Calculated results with some random noise added

Task: estimate the approximate HSE06 result for a vacancy of Ge next to interstitial H in rutile GeO2 (P42/mnm) (remark: the host may rearrange around v_Ge–H_i(+1); the host may rearrange around v_Ge–H_i(0); v_Ge–H_i can rearrange into a lower defect).
Answer: (+1/0) CTL above the VBM 1.22 eV

Task: estimate the approximate HSE06 result for a vacancy on the O sublattice neighboring a vacancy on the O sublattice (V(O)–V(O)) in α-alumina (R-3c).
Answer: acceptor ionization energy (0/-1) 6.83 eV

Task: estimate the approximate HSE06 result for a vacancy on the Mo sublattice neighboring Cl replacing S (V(Mo)–Cl(S)) in 2H-molybdenum disulfide (P6_3/mmc) (remark: Cl_S–v_Mo(-3) may not be converged).
Answer: (-2/-3) CTL above the VBM 1.95 eV

Task: estimate the approximate HSE06 result for a vacancy on the Zn sublattice neighboring F replacing O (V(Zn)–F(O)) in B4 zinc oxide.
Answer: (+1/0) CTL above the VBM 0.72 eV